At the ML-r²SCAN+rVV10 level, AuIn2 (111)/PtS2 monolayer shows an unrelaxed work of adhesion of 0.61 J/m². At the ML-r²SCAN+rVV10 level, amorphous Al21.3Si7.1Lu6.7Ba4.3O60.6 (remark: a learned potential made the glass) shows an elastic modulus of 95 GPa.